Machine-learning estimates, not calculations

With ML-r2SCAN+rVV10, we obtain for NdMg2 (110) on a PtGeSe (100) substrate (remark: this method failed a lab check: work of separation) an ideal work of separation of 2.4 J m⁻². With ML-r2SCAN+rVV10, we obtain for Mo2GaC (0001) on a Cu2ZnGeSe4 (001) substrate (remark: this method failed a lab check: work of separation) an ideal work of separation of 2.7 J m⁻². Calculations on Sb2Te (0001) on an Ir (100) substrate with ML-r2SCAN+rVV10 yield an ideal work of separation of 2.5 J m⁻². Calculations on Y2C (0001) on a Tl (0001) substrate with ML-r2SCAN+rVV10 yield an ideal work of separation of 2 J m⁻². Calculations on TiC (100) on a SrGa4 (112) substrate with ML-r2SCAN+rVV10 yield an ideal work of separation of 1.8 J m⁻².